C14H22Sr2N6O12 (space group P-1); ML-DFT-HSE06; estimated smallest direct gap: 4.90 eV
CaRuO3 (space group P6322); ML-DFT-r2SCAN; resistivity–mean free path product (ρλ): 30.8 ×10⁻¹⁶ Ω m²